Surrogate-model predictions

Calculations on F on Sb's site next to Mg on Ga's site in zinc-blende GaSb (F-43m) with ML-estimated HSE06 yield a reaction energy gain for F_Sb(+2) + Mg_Ga(-1) → F_Sb–Mg_Ga(+1) of 1.35 eV.

Calculations on Mn on Ga's site next to a vacancy of Ga in monoclinic Ga2O3 with surrogate HSE06 yield a reaction energy gain for Mn_Ga(+1) + v_Ga(-1) → Mn_Ga–v_Ga(0) of 0.78 eV.

With ML-estimated HSE06, we obtain for the O interstitial in the first coordination shell of Re on the Hf sublattice in HfO2 (Pca21) a binding energy (Fermi level at the conduction band's bottom) of -0.24 eV.

With ML-predicted r2SCAN, we obtain for the F interstitial in Ta (Im-3m) (bcc) a migration barrier of 0.73 eV.

Calculations on a complex of the Pt-on-Si substitution and Ag on the Si sublattice at nearest-neighbour separation in diamond cubic Si (Fd-3m) with ML-estimated HSE06 yield an energy released by the reaction Ag_Si(0) + Pt_Si(0) → Ag_Si–Pt_Si(0) of 1.54 eV.

With ML-estimated HSE06, we obtain for the first-neighbour pair formed by the C interstitial and a single Hf atom replacing Zr in monoclinic ZrO2 (remark: shallow levels aren't counted) a location of ε(+4/+1) above the valence band edge of 2.81 eV.

Calculations on Hf on Zn's site next to interstitial C in zinc-blende ZnTe with ML-predicted HSE06 (remark: shallow levels aren't counted) yield a +2/+1 level, VBM-referenced of 0.69 eV.

Calculations on the Fe-on-Si substitution immediately neighbouring the Sr_Hf substitutional defect in HfSiO4 (I41/amd) with estimated HSE06 (remark: shallow levels aren't counted) yield a transition level above valence band (+1/0) of 0.56 eV.

With ML-estimated DFT-HSE06, we obtain for vanadium in an interstitial position adjacent to B substituting for Ga in GaAs (gallium monoarsenide) (remark: shallow levels aren't counted) a transition level above valence band (+1/0) of 1.08 eV.

With surrogate r2SCAN, we obtain for migration of interstitial Fe in Si3N4 (P63/m) (β-phase, charge +2) a hopping barrier for long-range diffusion of 0.34 eV.

With ML-predicted HSE06, we obtain for interstitial N next to substitutional P on the Si site in α-quartz SiO2 a neutral-state association energy of 4.55 eV.

Calculations on the Fe_Si-Li_i complex in 4H-SiC with ML-predicted HSE06 (remark: shallow levels aren't counted) yield a (+1/0) level measured from the valence band maximum of 0.67 eV.

Calculations on a complex of Cu occupying one Al site and Ge at a site normally held by Al at nearest-neighbour separation in α-Al2O3 with surrogate HSE06 yield a binding energy (positive if they attract) (Cu_Al(-2) + Ge_Al(+1) → Cu_Al–Ge_Al(-1)) of 1.23 eV.

With ML-estimated HSE06, we obtain for interstitial Be adjacent to the Ge vacancy in diamond-cubic Ge (Fd-3m) (remark: shallow levels aren't counted) a transition level above valence band (-1/-2) of 0.32 eV.

Calculations on a nearest-neighbor pair of Mo substituting for In and Br in place of one O atom in bixbyite In2O3 with ML-HSE06 yield a binding energy (positive if they attract) (Fermi level at mid-gap) of -1.16 eV.

With ML-predicted HSE06, we obtain for the nearest-neighbour configuration of Sb occupying one Zr site and a single Ga atom replacing Hf in HfZrO4 (Pc) (an ordered alloy) (remark: shallow levels aren't counted) a +1/0 level relative to the VBM of 0.67 eV.

Calculations on the Fe interstitial, q = +3 in LiTaO3 (rhombohedral) with ML-estimated r2SCAN yield a rate-limiting migration barrier of 2.16 eV.

With ML-estimated r2SCAN, we obtain for Ti interstitial carrying total charge 0 in bixbyite Y2O3 a diffusion barrier of 1.36 eV.

With estimated r2SCAN, we obtain for Ge on interstitial sites in the +1 charge state in AlAs (F-43m) (zinc-blende) a migration barrier of 1.01 eV.

Calculations on mobile interstitial Cr carrying total charge 0 in BN (F-43m) (zinc-blende) with ML-estimated HSE06 yield a diffusion barrier of 2.05 eV.

Calculations on a nearest-neighbor pair of a Mn_i interstitial and a H interstitial in wurtzite AlN with ML-estimated HSE06 yield a binding energy with the Fermi level at the conduction band's bottom of 0.41 eV.

Calculations on the C_O-S_O pair in Cu2O (Pn-3m) with ML-HSE06 (remark: shallow levels aren't counted) yield a +1/0 level, VBM-referenced of 0.46 eV.

Calculations on interstitial C diffusion in Si2N2O (Cmc21) (orthorhombic, charge -2) with ML-HSE06 yield a kinetic barrier to long-range diffusion of 2.03 eV.

With ML-predicted HSE06, we obtain for nitrogen at a carbon site paired with a copper interstitial in C (Fd-3m) (remark: shallow levels aren't counted) a transition level above valence band (+2/+1) of 0.94 eV.

With ML-estimated HSE06, we obtain for B on the Zr sublattice directly beside Be substituting for Zr in zircon, ZrSiO4 (remark: shallow levels aren't counted) a location of ε(+2/+1) above the valence band edge of 0.27 eV.

Calculations on substitutional S on the F sublattice diffusing with a F vacancy in charge state 0 in fluorite CaF2 with ML-predicted r2SCAN yield a kinetic barrier to long-range diffusion of 1.55 eV.

Calculations on an interstitial C atom immediately neighbouring Lu on the Zn sublattice in zinc-blende ZnS (F-43m) with estimated HSE06 yield a binding energy (positive if they attract) (Lu_Zn(+1) + C_i(+2) → Lu_Zn–C_i(+3)) of -0.63 eV.

Calculations on Ca migration by the interstitial mechanism in CdTe (F-43m) (zinc-blende, charge +2) with ML-predicted r2SCAN yield a migration barrier of 0.94 eV.

Calculations on zirconium at a gallium site beside substitutional nitrogen on the oxygen sublattice in crystalline InGaZnO4, with Ga and Zn ordered in rows with surrogate HSE06 yield a binding energy (positive if they attract) (between neutral defects) of 1.43 eV.

With ML-predicted HSE06, we obtain for the Cu_i-Cu_i pair in 3C-GaP a stabilization energy of the pair in Cu_i(+1) + Cu_i(+1) → Cu_i–Cu_i(+2) of -0.11 eV.

With ML-estimated r2SCAN, we obtain for In on the C site paired with a C vacancy in rock-salt TiC a diffusion barrier of 5.77 eV.

Calculations on I in interstitial configuration in charge state -1 in bulk 2H-MoS2 with estimated r2SCAN yield an energy barrier for diffusion (excluding formation) of 1.07 eV.